Throughout this document, values are a machine-learned model's estimates of what the named functional would produce, not calculations or measurements. Some random noise has been added.

The value we adopt for the estimated r2SCAN meta-GGA segregation energy (dopant energy at the best interface site minus that inside the semiconductor) of In on the Si sublattice in the interfacial region of a-Y₀.₈Al₀.₂O₁.₅/Si (001) (remark: an idealized interface; a learned potential made the glass) is 0.30 eV.
The entry for an interface between PtAl₂ and Ge (001) containing one Cr atom in an interstitial position (remark: an idealized interface) records the estimated r2SCAN meta-GGA interfacial segregation energy (energy at the preferred interface site, taking the semiconductor interior as zero) as -2.80 eV.
For NiB on Ge (110) with one Si atom in place of a host Ge atom at the interface (remark: an idealized interface), estimated r2SCAN meta-GGA gives the best-site segregation energy (interface minus semiconductor interior) as -0.4 eV.
Density functional theory with estimated r2SCAN meta-GGA puts the best-site segregation energy (interface minus semiconductor interior) for Ni on SiGe (110) with interstitial Cr at the interface (remark: an idealized interface) at about -1.8 eV.
With the estimated r2SCAN meta-GGA functional, the minimum segregation energy (interface minus semiconductor interior, at the most favourable site) for Be on the Si sublattice sitting between the YAs film and the SiGe (001) surface (remark: an idealized interface) works out to about -1.9 eV.
Question: For interstitial Hf at the interface between Sc₃Si₅ (AlB2 type with ordered vacancies) and SiGe (110) (remark: an idealized interface), what is the interfacial segregation energy in estimated r2SCAN meta-GGA? Answer: -2.52 eV.
In this work, the dopant segregation energy (positive if the dopant prefers the semiconductor interior to every interface site) for interstitial Cu at an interface site in the a-Al₀.₈Y₀.₂O₁.₅/Ge (001) stack (remark: an idealized interface; a learned potential made the glass) at the estimated r2SCAN meta-GGA level is about -1.05 eV.
The estimated r2SCAN meta-GGA number for the segregation energy (negative when the best interface site is more stable than a site inside the semiconductor) of the N-on-Si substitution at the buried interface of TaB₂ (AlB2 type)-covered Si (111) (remark: an idealized interface) is -2.74 eV.
Next is the Ga_Si substitutional defect where a-Ba₀.₈La₀.₂O₁.₁ meets Si (001) (remark: an idealized interface; a learned potential made the glass), where estimated r2SCAN meta-GGA puts the interfacial segregation energy (energy at the preferred interface site, taking the semiconductor interior as zero) at -0.3 eV.
